compound, symmetry, system, theory, remark, result
Ni3 O6 Ra2 Sr1, "Cmcm, #63", "O hopping between interstitial positions, ion charge: -2, path: the easiest", ML-r2SCAN+U on a learned potential's paths, -, diffusion barrier 1.4 eV
Pt(001) on TaN(11−20) (ε-TaN structure), -, -, ML-r2SCAN+rVV10, this method failed a lab check, work of separation W_sep 2.9 J/m^2
C11H10BrNO2S, "P-1, #2", -, ML-r2SCAN+rVV10, -, effective mass of a hole (m*h) 8 m₀
pyrochlore Lu2Sn2O7, -, "interstitial H atom (H(i)), defect formation energy minimized over growth conditions", ML-r2SCAN with HSE06 band edges, further charges may be stable, E_form (EF at midgap) 0.7 eV
Os(0001) on an antifluorite-type Li2O(111) substrate, -, -, ML-r2SCAN+rVV10 with HSE06 band edges, -, Ec − EF at the interface 5.4 eV
Ag1 In1 S2, "I-42d, #122", (2 1 1) facet, ML-r2SCAN+rVV10, -, surface energy γ 0.7 J/m^2
Al2 B2 O3 Si2 Te7, "P-1, #2", -, ML-DFT (r2SCAN), -, shear elastic modulus 13 GPa
W(110) on a TaN-terminated TaN(11−21) (ε-TaN type) substrate, -, -, ML-r2SCAN+rVV10, this method failed a lab check, work of separation W_sep 4.0 J/m^2
Bi1 Li1 O2, "Pbcm, #57", -, "ML-r2SCAN, quasi-harmonic to first order", -, average linear CTE at 300 K (r2SCAN) 17 ppm/K
cubic Nb3Ge(100) on cubic ZnFe2O4(110), -, -, ML-r2SCAN+rVV10 with HSE06 band edges, this method failed a lab check, Ec − EF at the interface 0.9 eV
ReSi deposited on InGaAs2(110), -, -, ML-DFT (r2SCAN), -, γ_int 1.6 J/m^2
Ga1 Ge2 La1 Pd12 Zn6 Zr2, "R3m, #160", -, ML-DFT (r2SCAN), -, unscreened plasma frequency 3.7 eV
amorphous Zr45Al44Lu11 oxide, -, -, ML-r2SCAN+rVV10, a learned potential made the glass, energy of formation from the elements -3.5 eV per atom
β-ZrMo2O8(001)/orthorhombic Cu2CdGeS4(010) stack, -, -, ML-r2SCAN+rVV10 with HSE06 band edges, -, valence band offset (ZrMo2O8 relative to Cu2CdGeS4) -3.0 eV
ordered In0.25Ga0.75N, "P3m1, #156", O substitutional on N (O(N)), ML-hybrid DFT (HSE06), further charges may be stable, (1+/0) level relative to the valence band maximum 1.8 eV
ordered Cs0.5Rb0.5PbAs, "P3m1, #156", -, ML-r2SCAN+rVV10, -, effective mass of a hole (m*h) 0.4 m₀